Estimates, from a fitted model

Columns: ML-estimated shear wave velocity [m/s]; ML-estimated total thermal conductivity [W/(m K)]
Dy0.95Sr0.05 | 1600 6.2
potassium sulfide K3S4 | 2200 1.42
BaCo2Sb2 | 2200 10.8
bromine(I) fluoride (BrF) | 1200 1.32
magnesium zirconium nickel oxide MgZr2NiO6 | 4000 4.10
BiBI3Cl3 | 1200 0.55
potassium scandium chloride KScCl4 | 2100 1.60
lutetium silver sulfide LuAgS2 | 1900 1.24
Ge0.86Bi0.14O | 2300 2.07
potassium holmium arsenide K12Ho2As7 | 1800 0.90
SiCuTe2 | 2000 4.22
ScB | 5435 45.6
Co7Si6Au4 | 2700 17.9
RbHgAsSe3 | 1300 0.426
BaSrBeAs2 | 2500 1.42
BaCu3InTe4 | 1800 0.81
KTaBeS4 | 2000 1.38